Values estimated by a neural network for real and hypothetical materials (not calculations):

Sn–Ga–Si–S glass (50 at.% Sn, 6 at.% Ga, 22 at.% Si and 22 at.% S); ML-r²SCAN+rVV10 (remark: a learned potential made the glass); Young modulus: 54 GPa
Hf–Nb–Bi–Se glass (19 at.% Hf, 15 at.% Nb, 5 at.% Bi and 61 at.% Se); ML-r²SCAN (remark: a learned potential made the glass); volumetric mass density: 7.30 g/cm^3
tellurium hafnium titanium oxide glass (Te₀.₄₈Hf₀.₄₇Ti₀.₀₅O₂); ML-r²SCAN+rVV10 (remark: a learned potential made the glass); energy of formation ΔEf: -2.41 eV/atom
BiB₁₅Se₁₆ (space group Cm, No. 8), substitutional Cl impurity at the Se site (ClSe), optimal growth conditions for forming the defect; ML-r²SCAN with HSE06 band edges (remark: further charges may be stable); E_form (EF at midgap): 1.67 eV
La9In3C2 (space group P-3m1); ML-r²SCAN, from the Fermi surface; average unscreened plasma frequency: 2.25 eV
Ti₆Ag₅H₅NO (space group Amm2, No. 38), neutral H vacancy defect (VH), at the H-rich extreme; ML-r²SCAN; defect formation enthalpy ΔHf: 1.22 eV
ScHf₂As₃ (space group Pnma, No. 62), (001) surface plane; ML-r²SCAN; work function: 3.80 eV
BiFeO₃ (112̄0) (R3c)/GaAs (111)A (F4̄3m) heterostructure, coincidence cell 3; ML-r²SCAN+rVV10 with HSE06 band edges; VBO (BiFeO₃ relative to GaAs): -2.16 eV
B₆As (011̄2) (R3̄m)/CaSnO₃ (101̄4) (R3̄) heterostructure; ML-r²SCAN+rVV10 with HSE06 band edges; VBO (B₆As relative to CaSnO₃): 2.56 eV
Fm-3m InTe(111) on I4mm Pb2ZrTiO6(100) [perovskite (110)]; ML-r²SCAN+rVV10 with HSE06 band edges (remark: this method failed a lab check); barrier height ΦBn: 0.85 eV
Cu₃NbSe₄ (110) (P4̄3m)/CaS (100) (Fm3̄m) heterostructure; ML-r²SCAN+rVV10 with HSE06 band edges; VBO (Cu₃NbSe₄ relative to CaS): 0.76 eV
Ni₂SnS₄ (space group P4₁22, No. 91), Ni vacancy diffusion, ion charge: 2, path: the easiest; ML-r²SCAN on a learned potential's paths; diffusion barrier: 0.93 eV
1L-SnSe₂ contacted by TiN (100); ML-r²SCAN+rVV10; unrelaxed work of separation W_sep: 1.16 J m-2
La₅InSi₃N₁₀ (space group C2/c, No. 15), In and N on each other's sites, charge: 0; ML-r²SCAN; antisite pair formation energy (nearby sites): 6.57 eV
Ge–Sb–Te glass (6 at.% Ge, 38 at.% Sb and 56 at.% Te); ML-r²SCAN with HSE06's shift (remark: a learned potential made the glass; this method failed a lab check); estimated optical gap E_opt from Tauc extrapolation: 0.64 eV
YGa₂ on diamond (100); ML-r²SCAN with HSE06 band edges (remark: this method failed a lab check); barrier height ΦBn: 4.21 eV